Values estimated by a neural network for possibly hypothetical materials

ML-r2SCAN+rVV10 gives Cu4SnAs2 (space group C2/m) an imaginary part of the dielectric constant due to interband transitions at 1.25 eV of 30.4.
ML-r2SCAN+U shifted to the HSE06 gap gives NaLiMoF4 (space group C2) a refractive index for 589 nm light polarised parallel to the c-axis of 1.58.